# Values estimated by a neural network for real and hypothetical materials (not first-principles results)

According to ML-r2SCAN, glassy ZnO-SnO2-In2O3-Ga2O3 (21.9 mol% SnO2, 6 mol% In2O3 and 3.3 mol% Ga2O3, balance ZnO) (remark: a learned potential made the glass) has a static dielectric constant of 14.1. According to ML-r2SCAN, glassy Si0.84La0.16OxNy (N/(N+O) = 0.28) (remark: a learned potential made the glass) has a static dielectric constant of 8.4. According to ML-r2SCAN, glassy Si0.75La0.25OxNy (N/(N+O) = 0.8) (remark: a learned potential made the glass) has a static dielectric constant of 13.5. At the ML-r2SCAN level, glassy SiO2-K2O-B2O3 (16.3 mol% K2O and 14.4 mol% B2O3, balance SiO2) (remark: a learned potential made the glass) shows a static dielectric constant of 5.12. According to ML-r2SCAN, glassy Ga2O3-HfO2-SiO2 (31.6 mol% Ga2O3 and 14.5 mol% SiO2, balance HfO2) (remark: a learned potential made the glass) has a static dielectric constant of 13.1. At the ML-r2SCAN level, amorphous In55As23Sn18Zr4 oxide (remark: a learned potential made the glass) shows a static dielectric constant of 14.5. According to ML-r2SCAN, glassy As30Se25Te45 (remark: a learned potential made the glass) has a static dielectric constant of 21.3. According to ML-r2SCAN, amorphous Hf89P11 oxide (remark: a learned potential made the glass) has a static dielectric constant of 16.6. According to ML-r2SCAN, glassy As47Ge4Te49 (remark: a learned potential made the glass) has a static dielectric constant of 23.2. According to ML-r2SCAN, glassy Hf0.49Al0.21Si0.17Zr0.13OxNy (N/(N+O) = 0.09) (remark: a learned potential made the glass) has a static dielectric constant of 15.0. According to ML-r2SCAN, glassy La0.75Bi0.25OxNy (N/(N+O) = 0.28) (remark: a learned potential made the glass) has a static dielectric constant of 26.5. At the ML-r2SCAN level, glassy As11P15Sb22Se52 (remark: a learned potential made the glass) shows a static dielectric constant of 19.7. At the ML-r2SCAN level, glassy Nb2O5-BaO-Al2O3 (28.8 mol% Nb2O5 and 15.1 mol% Al2O3, balance BaO) (remark: a learned potential made the glass) shows a static dielectric constant of 13.8. At the ML-r2SCAN level, glassy HfO2-Al2O3-ZrO2-TiO2 (13.9 mol% ZrO2, 7 mol% Al2O3 and 6.4 mol% TiO2, balance HfO2) (remark: a learned potential made the glass) shows a static dielectric constant of 19.0. At the ML-r2SCAN level, amorphous Hf52Sc48 oxynitride with 42% N (remark: a learned potential made the glass) shows a static dielectric constant of 23.9. At the ML-r2SCAN level, glassy Ta2O5/BaO-doped TiO2 (14.9 mol% Ta2O5 and 8 mol% BaO) (remark: a learned potential made the glass) shows a static dielectric constant of 25.8. At the ML-r2SCAN level, glassy In0.45Sn0.43Ga0.12O1.715 (remark: a learned potential made the glass) shows a static dielectric constant of 15.1. According to ML-r2SCAN, glassy Sb20Se28Te52 (remark: a learned potential made the glass) has a static dielectric constant of 36.5. At the ML-r2SCAN level, amorphous Ge29Si7Te64 (remark: a learned potential made the glass) shows a static dielectric constant of 22.4. At the ML-r2SCAN level, amorphous Sn53Zr27In20 oxide (remark: a learned potential made the glass) shows a static dielectric constant of 16.6. According to ML-r2SCAN, glassy Ge29Nb31Sb40 (remark: a learned potential made the glass) has a static dielectric constant of 22.9. According to ML-r2SCAN, amorphous Ga45Ge23Si17Sb15 oxide (remark: a learned potential made the glass) has a static dielectric constant of 9.0. According to ML-r2SCAN, glassy Si0.33Hf0.31Zr0.23Te0.13O2 (remark: a learned potential made the glass) has a static dielectric constant of 12.3. According to ML-r2SCAN, amorphous Hf81Cu14La5 oxynitride with 41% N (remark: a learned potential made the glass) has a static dielectric constant of 23.6.